# Surrogate-model predictions

ML-r2SCAN run on Ta13Fe2Ge5 (I4/m) finished: predicted energy band gap = 0.00 eV
ML-r2SCAN run on Mg6CuAg5 (P-3m1, no. 164) finished: predicted energy band gap = 0.00 eV
ML-r2SCAN run on BaNi3V2O8(OH)2 (C2/m) finished: predicted energy band gap = 2.03 eV
ML-r2SCAN run on Ti16Zn3Cu3Rh2 (P3m1) finished: predicted energy band gap = 0.00 eV
ML-r2SCAN run on MoTi2ZnN (P4/mmm) finished: predicted energy band gap = 0.00 eV
ML-r2SCAN run on Y3SbTe (Pmc21, no. 26) finished: predicted energy band gap = 0.00 eV
ML-r²SCAN+D4 run on Sb2BiS10 (P21212, no. 18) finished: predicted energy band gap = 1.55 eV
ML-r²SCAN+U run on Mn2Ru3Nb(NO4)6 (P-62m, no. 189) finished: predicted energy band gap = 0.08 eV